Surrogate-model predictions

TiO2 (space group I41/amd), Ru on interstitial sites carrying total charge 0, anatase by ML-r2SCAN → hopping barrier for long-range diffusion 1.26 eV
SiC (space group P63mc), vacancy-mediated lutetium diffusion, 4H, on Si's site, paired with a vacancy of Si, charge -1 by ML-estimated HSE06 → migration enthalpy 4.63 eV